README: all listed values are machine-learned estimates of what the stated method would give and should not be cited as calculations or measurements. Some random noise has been added.

Checked the ML-r2SCAN+rVV10 interfacial work of separation for the Nb(110)/ilmenite-type MgTiO3(10-14) interface after the addition of a sheet density of 1.1e15 Mn atoms per cm² (remark: this method failed a lab check: a work of adhesion's change between two substrates) and got 2.0 J/m².
At the ML-HSE06 level, the complex binding energy (sum of the two neutral formation energies minus that of the neutral pair) for the Bi_Ge substitutional defect and the Sn-on-Ge substitution in adjacent positions in the germanium lattice is about 0.1 eV.
For the Au(001)/TiSi(110) (FeB structure) stack with Ti at a dose of 1.2e15 cm^-2 between the layers (remark: this method has passed no lab check, and failed one on pairs that react), ML-r2SCAN+rVV10 gives the relaxed film-substrate work of separation as 3.0 J/m².
Within the ML-HSE06 approximation, the pair binding energy (energy of the isolated neutral defects minus that of the neutral pair) for the 1NN complex of Na on the Ge sublattice with interstitial Li in Ge takes the value 1.38 eV.
In ML-r2SCAN, the work of separation after relaxation associated with the interface between Be(0001) and KBr(110) (rock salt structure) containing Cl impurities at 7.2e14 cm⁻² (remark: not checked against measurements) is 0.1 J/m2.
We report the ML-r2SCAN interfacial dopant segregation energy for Ta2Co on Si(001) with the Ti interstitial at the interface (remark: an idealized interface) as -1.7 eV.
Note on S on a host lattice site at the TiIr (relaxed from COD 1523519)/Si(110) interface (remark: an idealized interface): dopant segregation energy with ML-r2SCAN is about -2.2 eV.
The short answer is that the ML-r2SCAN segregation energy (dopant energy at the best interface site minus that inside the semiconductor) for the Ti3Cu4/Si(001) interface with a substitutional Ge atom (remark: an idealized interface) is about 0.1 eV.
Checked the ML-r2SCAN interfacial work of separation (both surfaces relaxed, impurity retained by the one that binds it more strongly) for Sb(0001) deposited over 0.83 ML of S on KCl(001) (rock salt structure) (remark: not checked against measurements) and got about 0.1 J/m².
